Estimated by a model fitted to DFT

* α-Al2O3, nearest-neighbour pair of the Be_Al substitutional defect and an interstitial N atom: ML-predicted HSE06 neutral-state association energy 2.98 eV
* anatase (TiO2), Zn_Ti substitutional defect and substitutional W on the Ti site on neighbouring sites: ML-predicted HSE06 stabilization energy of the pair in W_Ti(+1) + Zn_Ti(-2) → W_Ti–Zn_Ti(-1) 0.31 eV
* monoclinic HfO2, Ba on the Hf sublattice and a vacancy on the Hf sublattice side by side: surrogate HSE06 defect-pair binding energy for Ba_Hf(0) + v_Hf(0) → Ba_Hf–v_Hf(0) 2.66 eV
* monoclinic ZrO2, Y on Zr's site next to interstitial Ni: surrogate HSE06 binding energy of the pair in charge state 0 0.4 eV